ML-r2SCAN+rVV10 gives the (21-31) face of GdPt3Ga2 in P6/mmm a work function φ of 4.37 eV.

ML-r²SCAN gives the (10-12) face of CaLiBi in P63mc an E_surf of 0.67 J/m².

ML-r²SCAN predicts that the largely disordered CdHf/a-ZrO2 interface (remark: a learned potential made the glass) has an unrelaxed work of separation of 3.33 J/m².

ML-r²SCAN gives In as a dilute alloying solute in Sn (tin) in I41/amd a ΔH_sol (elemental solute reference) of 0.16 eV.

ML-r²SCAN gives a-(Ta2O5)0.9(Y2O3)0.1 (remark: a learned potential made the glass) a dielectric constant κ (static) of 18.9.

ML-r²SCAN gives Ru4RhAu4 in I4/mmm an unscreened plasma frequency of 4.49 eV.

ML-HSE predicts that Li2MgH2F2 in I4/mmm has a predicted energy gap of 5.58 eV.

ML-r2SCAN+rVV10 predicts that Ga2Ge2AsNO12 in C2/m has a G-modulus of 97 GPa.

ML-HSE gives CdHgAsP3 in R3m an optical dielectric constant of 11.0.

ML-r2SCAN+rVV10 with HSE06 band edges gives Se-site N in CuP2Se in Pbca (at the allowed chemical potentials that minimize its formation energy) (remark: further charges may be stable) a midgap formation energy of 2.64 eV.

ML-r2SCAN+rVV10 predicts that the (112) face of Cs3HgF5 in I4/mcm has an E_surf of 0.32 J/m².

ML-r²SCAN predicts that AmGeF7 in P21 (remark: without LO-TO splitting) has a top zone-centre optical mode of 662 cm^-1.

ML-r²SCAN predicts that a dilute Mn solute in Zr in P63/mmc has a ΔH_sol (elemental solute reference) of 0.36 eV.

ML-HSE predicts that KNi3(NO3)4 in R32 has a predicted energy gap of 0.21 eV.

ML-r²SCAN predicts that Fe2Zn(IO3)6 in R-3 has a CBM effective mass of 16.6 m₀.

ML-r2SCAN+rVV10 with HSE06 band edges gives Ca5P3O12F(0001) with an InSe(0001) [P63/mmc] overlayer a valence band offset of InSe with respect to Ca5P3O12F of 1.66 eV.

ML-r²SCAN predicts that the (110) face of HfZr15PdRh6 in P4/mbm has a work function φ of 3.60 eV.

ML-r2SCAN+U gives the (010) face of AlTeO4 in Pmn21 an E_vac − E_VBM of 7.53 eV.

ML-r²SCAN predicts that La as a dilute alloying solute in Hf (hafnium) in P63/mmc has a ΔH_sol (elemental solute reference) of 1.15 eV.

ML-r²SCAN gives the (102) surface of Ti2Fe3As3Rh in Cmmm an E_surf of 1.19 J/m².

ML-r²SCAN gives a-Al0.7Si0.3O1.2N0.3 (remark: a learned potential made the glass) a formation energy E_f of -2.63 eV/atom.

ML-HSE gives interstitial Li in α-magnesium antimonide (remark: further charges may be stable) a (1+/0) defect level above the top of the valence band of 0.59 eV.

ML-HSE predicts that Sr10Hf3Zr2Te4Se10S6 in P1 has an optical dielectric constant of 6.42.

ML-r2SCAN+rVV10 gives a-Ti10Si27Sb7Se56 (remark: a learned potential made the glass) an elastic modulus of 21.7 GPa.